ML-r2SCAN+rVV10 with HSE06 band edges gives cubic Al(100) deposited on cubic Ca₃SnO(110) (remark: this method failed a lab check) a φBn of 0.6 eV.
ML-r2SCAN+rVV10 with HSE06 band edges predicts that cubic SrPd₂(111) deposited on orthorhombic Sr₃P₄(110) (remark: this method failed a lab check) has a φBn of 0.4 eV.